None of the values below was calculated or measured; each is a machine-learned estimate of what the named method would yield. Some random noise has been added.

According to ML-r2SCAN, the dopant segregation energy (best interface site relative to the semiconductor interior, negative if the interface is preferred) for substitutional As where Ru meets Ge(111) (remark: an idealized interface) equals about -1.3 eV.
Within the ML-r2SCAN approximation, the interfacial segregation energy for the Ni_i defect at the buried interface of Sr5Ge3-covered SiGe(001) (remark: an idealized interface) takes the value -0.7 eV.
The value we adopt for the ML-r2SCAN interface segregation energy of the Ti3Rh5/Si(111) interface with an interstitial Zr atom (remark: an idealized interface) is -3.08 eV.
With ML-r2SCAN, the energy of segregation (dopant at the optimal interface site minus dopant in the semiconductor) for an interface between amorphous Tb2O3 and Si(001) containing substitutional Sn (remark: an idealized interface; a learned potential made the glass) is 0.1 eV.
For the segregation energy (dopant energy at the best interface site minus that inside the semiconductor) of the Au_i defect at the Si(110) face beneath a layer of Sn (remark: an idealized interface), ML-r2SCAN yields -3.0 eV.
The ML-r2SCAN number for the bulk-to-interface segregation energy of the Mn interstitial at the plane of contact between Pd2Si and SiGe(110) (remark: an idealized interface) is -2.3 eV.
The ML-r2SCAN result for the bulk-to-interface segregation energy of a substitutional Sn atom at an interface site in the Zr5Ge3/Si(001) stack (remark: an idealized interface) is -0.4 eV.
